Output of a DFT surrogate for materials that may not exist (not simulated directly):

When amorphous Hf₀.₄Ta₀.₃Zr₀.₂Si₀.₁O₂.₁₅ is calculated with ML-r2SCAN+rVV10 (remark: a learned potential made the glass), the Young's modulus is 117 GPa.
When amorphous Si55Sr25B13P7 oxynitride with 50% N is calculated with ML-r2SCAN+rVV10 (remark: a learned potential made the glass), the Young's modulus is 94 GPa.
When amorphous Sb66Y26B8 oxide is calculated with ML-r2SCAN+rVV10 (remark: a learned potential made the glass), the Young's modulus is 86 GPa.
We ran ML-r2SCAN+rVV10 on amorphous Ti60Y23Si17 oxide (remark: a learned potential made the glass) and found that its Young's modulus is 111 GPa.
When amorphous As₂₄P₃Se₇₃ is calculated with ML-r2SCAN+rVV10 (remark: a learned potential made the glass), the Young's modulus is 13.6 GPa.
We ran ML-r2SCAN+rVV10 on amorphous Zr₀.₃₉Y₀.₃₂Ti₀.₂₉O₁.₈₄ (remark: a learned potential made the glass) and found that its Young's modulus is 127 GPa.
We ran ML-r2SCAN+rVV10 on amorphous Ge₀.₃₅Zn₀.₃₅In₀.₃O₁.₅ (remark: a learned potential made the glass) and found that its Young's modulus is 89 GPa.
When amorphous Ge64Bi19Zr17 oxide is calculated with ML-r2SCAN+rVV10 (remark: a learned potential made the glass), the Young's modulus is 59 GPa.